These calculated values have been blurred a little, so none is exact

At the approximate HSE06 level, a complex of the H_i defect and Te occupying one P site at nearest-neighbour separation in zinc-blende GaP shows a binding energy for all-neutral constituents of 2.39 eV.

According to approximate HSE06, one Si atom in an interstitial position as a nearest neighbour of substitutional Sb on the Si site in silicon (remark: the host may rearrange around Sb_Si–Si_i(-1)) has a binding energy (positive if they attract) (Sb_Si(+1) + Si_i(-1) + e⁻ → Sb_Si–Si_i(-1)) of 0.29 eV.

According to approximate HSE06, the nearest-neighbour pair of interstitial C and one N atom in place of a host C atom in diamond has a binding energy (attraction positive) for N_C(0) + C_i(0) → N_C–C_i(0) of 5.68 eV.

At the approximate HSE06 level, Mg on Si's site next to a vacancy of O in α-quartz SiO2 (remark: the host may rearrange around Mg_Si–v_O(+2); a lower state of Mg_Si–v_O(+2) may be missing; Mg_Si–v_O(+2) may not be converged) shows a transition level for +2/+1 relative to the VBM of 0.85 eV.

At the approximate r2SCAN level, vacancy-assisted Bi on Si sites (with V_Si) in charge state 0 in SiC (3C, unpaired electrons: 1) (remark: The lowest form's or the saddle's largest moves, in the smaller cell and then in HSE06, add up to over 0.8 Å, so HSE06's value is less sure) shows a hopping barrier for long-range diffusion (in all three dimensions) of 5.16 eV.

According to approximate HSE06, a nearest-neighbor pair of nitrogen at an oxygen site and substitutional fluorine on the oxygen sublattice in rhombohedral LaAlO3 in R-3c has a binding energy when E_F lies at the valence band's top of -0.05 eV.

According to approximate HSE06, a nearest-neighbor pair of Fe replacing a Ga atom and a C atom occupying an O site in β-Ga2O3 has a charge-conserving binding energy for C_O(0) + Fe_Ga(0) → C_O–Fe_Ga(0) of 0.29 eV.

According to approximate HSE06, silicon at a hafnium site beside a lanthanum atom occupying a zirconium site in Hf0.5Zr0.5O2 in hafnia's polar orthorhombic form, with Hf and Zr in alternate (001) planes (remark: the host may rearrange around La_Zr–Si_Hf(+1); the host may rearrange around La_Zr–Si_Hf(+2)) has a ε(+2/+1) − E_V of 0.89 eV.